Machine-learning estimates, not calculations

With ML-estimated HSE06, we obtain for an oxygen-site vacancy adjacent to a beryllium-for-hafnium substitution in HfZrO4 (hafnium zirconate) [Pc, #7] (atomically ordered alloy) (remark: shallow levels aren't counted) a (0/+2) level relative to the valence band maximum of 1.17 eV.